Surrogate-model predictions

P42/mnm CoGa3(001) on Fm-3m Ni(111)
functional: estimated r2SCAN+rVV10
interfacial work of separation: 3.43 J m-2

tetragonal TaAs(001) on a cubic HfN(100) substrate
functional: estimated r2SCAN+rVV10
interfacial work of separation: 2.03 J m-2